Within ML-r2SCAN, Ag6 F18 Mn2 Sr3 (11-21) [P-6m2, hexagonal] is found to have an ionization potential (IP) of 5.86 eV.

Within ML-r2SCAN+rVV10, Sc2Si2O7 (110) with a RuAl (110) overlayer (remark: this method failed a lab check) is found to have an interfacial work of separation of 1.03 J m⁻².

Within ML-r2SCAN, crystalline Ta3Hf in contact with amorphous ZrO2, with 4.5 O/nm² at the interface (remark: a learned potential made the glass) is found to have a W_sep (unrelaxed) of 3.38 J m⁻².

Cl1 Fe1 H1 O1 [P2_1/c, monoclinic] was studied in ML-r2SCAN+U, where its shear modulus of elasticity equals 17.6 GPa.

The (01-12) surface of Ba4RuO6 [R-3c] (from the bulk band edges) was studied in ML-r2SCAN, where its ionization potential (IP) equals 1.72 eV.

Within ML-HSE06 + spin-orbit coupling, Zn0.3125Cd0.6875Te/Zn0.25Cd0.4375Mg0.3125Te on CdTe(001) (remark: this method failed a lab check) is found to have a ΔE_v (Zn0.3125Cd0.6875Te relative to Zn0.25Cd0.4375Mg0.3125Te) of 0.20 eV.

Within ML-r2SCAN, Zr3Y in contact with amorphous Al2O3 (remark: a learned potential made the glass; this method failed a lab check) is found to have an effective gate work function φ_m,eff of 3.51 eV.

crystalline HfTl on amorphous Al2O3 with 7 O/nm² between them was studied in ML-r2SCAN (remark: a learned potential made the glass; this method failed a lab check), where its effective gate work function φ_m,eff equals 4.12 eV.

Within ML-r2SCAN+rVV10 with HSE06 band edges, an Os (0001) contact to WSSe monolayer (Se side down) (remark: this method failed a lab check) is found to have a Φ_Bn of 0.96 eV.

Ca1 Hf1 O6 Te1 [P-31c, trigonal] was studied in ML-r2SCAN, where its valence-band hole effective mass equals 6.2 m_0.

Within ML-r2SCAN+U, Ni2CoO6 [C2/m] is found to have a bulk modulus K of 80 GPa.

Within an ML model of a dielectric-dependent hybrid + spin-orbit coupling, K0.5Ag0.5TaO3/YGaO3 on NaTaO3(001) (remark: this method failed a lab check) is found to have a ΔE_v (K0.5Ag0.5TaO3 relative to YGaO3) of 0.57 eV.

Within an ML model of a learned potential, germanium-antimony-sulfur glass (21 at.% Ge, 28 at.% Sb and 51 at.% S) is found to have a density (d) of 3.92 g/cm3.

Within ML-r2SCAN+rVV10 with HSE06 band edges, a VS2 contact to InSe monolayer (remark: this method failed a lab check) is found to have a Φ_Bn of 1.40 eV.

Within ML-r2SCAN+rVV10 with HSE06 band edges, the tetragonal TeO2 (100)/hexagonal BaAgP (0001) interface is found to have a ΔE_v (TeO2 relative to BaAgP) of -2.94 eV.

Ga4 Sc5 Sn5 Y6 [Pmm2, orthorhombic] was studied in ML-PBEsol, where its formation energy equals -0.72 eV atom⁻¹.

P_i in P2 S8 Zn3 [P-31m, trigonal] was studied in ML-r2SCAN+rVV10 with HSE06 band edges (remark: further charges may be stable), where its (+/0) level relative to the valence band maximum equals 1.39 eV.

Within ML-r2SCAN on a learned potential's paths, Co migration by the vacancy mechanism in VCoSi [F-43m] (charge: 2, path: the easiest) is found to have a migration barrier of 2.31 eV.

Within ML-r2SCAN, Bi3 Ge2 Pb6 Si1 Ti12 [Pm-3, cubic] is found to have an unscreened plasma frequency of 1.96 eV.

Within an ML model of a dielectric-dependent hybrid + spin-orbit coupling, K0.5Ag0.5TaO3/SrSnO3 on SrSnO3(001) (remark: this method failed a lab check) is found to have a ΔE_c (SrSnO3 relative to K0.5Ag0.5TaO3) of 0.02 eV.

antimony-selenium glass (12 at.% Sb and 88 at.% Se) was studied in ML-HSE06 (remark: a learned potential made the glass), where its predicted energy gap excluding band tails equals 1.79 eV.

Within ML-r2SCAN, Ag4 B2 Pd8 Y17 [C2/m, monoclinic] is found to have an unscreened plasma frequency of 1.89 eV.

The (20-1) surface of TiV2C3 [C2/m] was studied in ML-RPBE, where its energy of adsorption of COOH (GGA-RPBE) equals -0.28 eV.

Migration of the Ba interstitial in high-temperature hexagonal BaAl2O4 (ion charge: 2, path: the easiest) was studied in ML-r2SCAN on a learned potential's paths, where its migration barrier equals 1.08 eV.

Within ML-r2SCAN, As2 Ca1 S1 Y2 (11-20) [P6_3/mmc, hexagonal] is found to have an E_vac − E_F of 3.50 eV.

orthorhombic YInO3 (001) (from the bulk band edges) was studied in ML-r2SCAN, where its ionization potential (IP) equals 5.83 eV.

Bi2 Cs5 Fr5 In2 P2 Sn2 [Pm, monoclinic] was studied in ML-r2SCAN, where its shear modulus of elasticity equals 5.0 GPa.

Ba2 Re6 S11 (01-12) [R-3c, rhombohedral] was studied in ML-RPBE, where its DFT-RPBE adsorption energy E_ads of N equals 1.01 eV.

Va_Au^× in Au1 Li3 Ti4 [P4/mmm, tetragonal] (Au-rich) was studied in ML-r2SCAN, where its defect formation enthalpy ΔH_f equals 2.76 eV.

Gd2 S4 Sn1 [Cmcm, orthorhombic] was studied in ML-r2SCAN, where its formation energy equals -1.78 eV atom⁻¹.

Ir(111) on VB(111) (CrB structure) was studied in ML-r2SCAN+rVV10 (remark: this method failed a lab check), where its interfacial work of separation equals 5.33 J m⁻².

Within ML-r2SCAN+rVV10, tetragonal CuAl2 (110)/rhombohedral Sb2Te2Se (0001) (remark: this method failed a lab check) is found to have an interfacial work of separation of 0.54 J m⁻².